Y2FeSi2 [C2/m] by ML-r²SCAN → F_vib including zero-point energy at 1000 K -334 meV per atom
Ba₂TbSbO₆ [Fm-3m] by ML-r²SCAN → F_vib including zero-point energy at 1000 K -290 meV per atom
GaTiO₃ [P-3] by ML-r²SCAN → F_vib including zero-point energy at 1000 K -188 meV per atom
Y₃Mg₂CrS₈ [R-3m] by ML-r²SCAN → F_vib including zero-point energy at 1000 K -329 meV per atom
TaMo₂B₄ [Immm] by ML-r²SCAN → F_vib including zero-point energy at 1000 K -169 meV per atom
Ir₆Sn₅Fe₂ [P-62m] by ML-r²SCAN → F_vib including zero-point energy at 1000 K -440 meV per atom
Cs₂CaF₄ [P4₂/mcm] by ML-r²SCAN → F_vib including zero-point energy at 1000 K -429 meV per atom
RbMnO₄ [Pnma] by ML-r²SCAN → F_vib including zero-point energy at 1000 K -303 meV per atom
LiCoMo₂O₈ [C2/c] by ML-r²SCAN → F_vib including zero-point energy at 1000 K -193 meV per atom
SrCaSc₄O₈ [Imm2] by ML-r²SCAN → F_vib including zero-point energy at 1000 K -216 meV per atom
SrIn₂Se₂O₂ [Cccm] by ML-r2SCAN+rVV10 → F_vib including zero-point energy at 1000 K -382 meV per atom
Sc₅In₃ [P6₃/mcm] by ML-r²SCAN → F_vib including zero-point energy at 1000 K -431 meV per atom